Machine-learning estimates, not calculations

h-BN (P6_3/mmc, #194), pair made of C replacing N and Sc replacing B; ML-hybrid DFT (HSE06); binding energy (positive if they attract) (Fermi level at mid-gap): 0.07 eV
wurtzite AlN (P6_3mc, #186), pair made of Ga replacing Al and Nb replacing Al; estimated hybrid DFT (HSE06); binding energy (positive if they attract) (between neutral defects): 0.03 eV
m-ZrO2, pair made of Cu replacing Zr and interstitial N; ML-estimated hybrid DFT (HSE06); binding energy (positive if they attract) (between neutral defects): 4.06 eV
bixbyite In2O3, pair made of Hf replacing In and Sn replacing In; estimated hybrid DFT (HSE06); binding energy (positive if they attract) (between neutral defects): -0.34 eV
Si-I, pair made of Sb on a lattice site and interstitial Mn; estimated hybrid DFT (HSE06); binding energy (positive if they attract) (Sb_Si(+1) + Mn_i(+1) → Sb_Si–Mn_i(+2)): -0.22 eV
alpha-quartz SiO2 (P3_221, #154), pair made of Zn replacing Si and interstitial vanadium; estimated hybrid DFT (HSE06); binding energy (positive if they attract) (Zn_Si(0) + vanadium_i(+2) → Zn_Si–vanadium_i(+2)): 2.59 eV
wurtzite GaN, pair made of Mo replacing Ga and the N self-interstitial; ML-estimated hybrid DFT (HSE06); binding energy (positive if they attract) (Mo_Ga(+2) + N_i(+1) → Mo_Ga–N_i(+3)): -0.39 eV
tetragonal TiSrO3, pair made of Fe replacing Ti and Nb replacing Ti; ML-hybrid DFT (HSE06); binding energy (positive if they attract) (Fe_Ti(+1) + Nb_Ti(+1) → Fe_Ti–Nb_Ti(+2)): -0.06 eV
C (Fd-3m, #227), pair made of S on a lattice site and interstitial Ni; estimated hybrid DFT (HSE06); binding energy (positive if they attract) (S_C(+1) + Ni_i(0) → S_C–Ni_i(+1)): 1.45 eV
ZnGaInO4 (P2/m, #10), pair made of Cd replacing In and interstitial H, ordered alloy; surrogate hybrid DFT (HSE06); binding energy (positive if they attract) (Cd_In(-1) + H_i(+1) → Cd_In–H_i(0)): 0.68 eV
MgO (Fm-3m), Al on Mg's site next to Zr on Mg's site; estimated hybrid DFT (HSE06); binding energy (positive if they attract) (Fermi level at the valence band's top): -0.69 eV
monoclinic HfO2 (P21/c), F on O's site next to Nb on Hf's site; estimated hybrid DFT (HSE06); binding energy (positive if they attract) (between neutral defects): 1.45 eV
fluorite CaF2, pair made of P replacing F and Sn replacing Ca; surrogate hybrid DFT (HSE06); binding energy (positive if they attract) (Fermi level at mid-gap): 3.03 eV
tungstenite (WS2) (P6_3/mmc, #194), pair made of Na replacing W and Te replacing S; surrogate hybrid DFT (HSE06); binding energy (positive if they attract) (between neutral defects): 0.98 eV
θ-Al2O3 (C2/m, #12), pair made of interstitial C and interstitial Cl; ML-estimated hybrid DFT (HSE06); binding energy (positive if they attract) (C_i(0) + Cl_i(0) → C_i–Cl_i(0)): 1.23 eV
ordered Hf0.5Zr0.5O2 (Pc, #7), pair made of B replacing Zr and Zn replacing Hf, ordered alloy; surrogate hybrid DFT (HSE06); binding energy (positive if they attract) (B_Zr(0) + Zn_Hf(0) → B_Zr–Zn_Hf(0)): 1.28 eV
hexagonal La2O3, pair made of Mg replacing La and interstitial Mn; surrogate hybrid DFT (HSE06); binding energy (positive if they attract) (between neutral defects): 3.53 eV
rhombohedral AlLaO3, pair made of Ba replacing Al and C replacing O; surrogate hybrid DFT (HSE06); binding energy (positive if they attract) (Ba_Al(-1) + C_O(+4) → Ba_Al–C_O(+3)): 2.51 eV
zinc-blende GaAs (F-43m), F on As's site next to Zn on Ga's site; ML-predicted hybrid DFT (HSE06); binding energy (positive if they attract) (between neutral defects): 1.52 eV
zincblende AlAs (F-43m, #216), pair made of Ge replacing Al and N replacing As; estimated hybrid DFT (HSE06); binding energy (positive if they attract) (Ge_Al(+1) + N_As(0) + e⁻ → Ge_Al–N_As(0)): 0.22 eV
zinc-blende InP (F-43m), C on P's site next to La on In's site; ML-predicted hybrid DFT (HSE06); binding energy (positive if they attract) (between neutral defects): 0.28 eV
2H-WSe2, pair made of Ga replacing W and Mo replacing W; surrogate hybrid DFT (HSE06); binding energy (positive if they attract) (Ga_W(-1) + Mo_W(0) → Ga_W–Mo_W(-1)): -0.11 eV
ceria (CeO2) (Fm-3m, #225), pair made of Li replacing Ce and an O vacancy; ML-predicted hybrid DFT (HSE06); binding energy (positive if they attract) (between neutral defects): 4.74 eV
Si2N2O (Cmc2_1, #36), pair made of Zr replacing Si and an O vacancy; estimated hybrid DFT (HSE06); binding energy (positive if they attract) (Zr_Si(-1) + v_O(-1) → Zr_Si–v_O(-2)): 1.69 eV
zincblende GaP, pair made of Se replacing P and interstitial Na; surrogate hybrid DFT (HSE06); binding energy (positive if they attract) (Se_P(+1) + Na_i(+1) + 2 e⁻ → Se_P–Na_i(0)): -0.12 eV
4H-SiC, pair made of Ge replacing C and interstitial Ni; ML-estimated hybrid DFT (HSE06); binding energy (positive if they attract) (Ge_C(0) + Ni_i(-1) → Ge_C–Ni_i(-1)): 0.24 eV
tetragonal GeO2, pair made of Al replacing Ge and Ti replacing Ge; surrogate hybrid DFT (HSE06); binding energy (positive if they attract) (between neutral defects): 0.07 eV
2H-MoS2 (P6_3/mmc, #194), pair made of F replacing S and In replacing Mo; estimated hybrid DFT (HSE06); binding energy (positive if they attract) (Fermi level at mid-gap): 1.52 eV
wurtzite BeO (P63mc), B on Be's site next to Si on Be's site; ML-estimated hybrid DFT (HSE06); binding energy (positive if they attract) (B_Be(-3) + Si_Be(-2) → B_Be–Si_Be(-5)): 0.56 eV
diamond-cubic Ge (Fd-3m), vacancy of Ge next to interstitial Ni; ML-estimated hybrid DFT (HSE06); binding energy (positive if they attract) (v_Ge(-1) + Ni_i(0) → v_Ge–Ni_i(-1)): 1.34 eV
zircon-type ZrSiO4, pair made of B replacing Si and a Zr vacancy; ML-predicted hybrid DFT (HSE06); binding energy (positive if they attract) (B_Si(-1) + v_Zr(-3) → B_Si–v_Zr(-4)): -0.07 eV
beta-Si3N4 (P63/m), K on Si's site next to Zn on Si's site; ML-hybrid DFT (HSE06); binding energy (positive if they attract) (K_Si(0) + Zn_Si(-1) → K_Si–Zn_Si(-1)): 1.37 eV